Estimates for ideal, clean interfaces

Pm-3n Mo3Ga (100)/Pm-3m LaPb3 (100) interface; ML-estimated r2SCAN+rVV10; work of separation per unit area 2.78 J m-2
R3m NiS(11-20) on I-42d ZnSiAs2(110); ML-estimated r2SCAN+rVV10 (remark: this method failed a lab check: work of separation); work of separation per unit area 1.13 J m-2
Pmn2_1 WTe2 (001)/P-31m Ta2N (11-2-1) interface; ML-estimated r2SCAN+rVV10; work of separation per unit area 1.21 J m-2
P2_13 PtAl (100)/Fm-3m YB12 (100) interface; ML-estimated r2SCAN+rVV10; work of separation per unit area 2.46 J m-2
Fm-3m ScS (100)/C2/m Sr2Ru3O10 (100) interface; ML-estimated r2SCAN+rVV10; work of separation per unit area 3.3 J m-2
Im-3m Mo(100) on I4/mcm CuAl2(211); ML-estimated r2SCAN+rVV10; work of separation per unit area 4.15 J m-2
I-43m Pd16S7 (110)/Fm-3m Na2S (110) interface; ML-estimated r2SCAN+rVV10 (remark: this method failed a lab check: work of separation); work of separation per unit area 1.21 J m-2
P4/nmm BiOCl (001)/F-43m TiNiSn (100) interface; ML-estimated r2SCAN+rVV10; work of separation per unit area 0.6 J m-2
Pm-3m TiRe (100)/Pm-3m ScAl3 (111) interface; ML-estimated r2SCAN+rVV10; work of separation per unit area 4.19 J m-2
Rh(001) on TaSi2(0001) (C40 structure); ML-estimated r2SCAN+rVV10 (remark: this method has passed no lab check, and failed one on pairs that react); interface separation energy 5.5 J m-2
P4_2/mnm RuO2 (100)/Pnnm CuSe2 (101) interface; ML-estimated r2SCAN+rVV10; work of separation per unit area 0.62 J m-2
P6_3/mmc Ru (10-11)/Pm-3n Nb3Au (110) interface; ML-estimated r2SCAN+rVV10; work of separation per unit area 5.51 J m-2